Estimates for ideal, clean interfaces

When Ba$_{2}$Nb$_{5}$O$_{9}$(001) [P4/mmm] on top of LiF(100) [Fm-3m] is calculated with ML-estimated r2SCAN+rVV10 (remark: this method failed a lab check: work of separation), the work of separation is 1 J m⁻².
We ran ML-estimated r2SCAN+rVV10 on CoGa$_{3}$(111) [P4$_{2}$/mnm] on top of TaB$_{2}$(10-11) [P6/mmm] and found that its work of separation is 2.16 J m⁻².
We ran ML-estimated r2SCAN+rVV10 on Pa-3 ZnSe2(100) on P4/nmm AgLaOS(001) and found that its work of separation is 0.81 J m⁻².
When Be(0001) [P6$_{3}$/mmc] on top of Hf$_{5}$Ge$_{3}$(0001) [P6$_{3}$/mcm] is calculated with ML-estimated r2SCAN+rVV10, the work of separation is 2.74 J m⁻².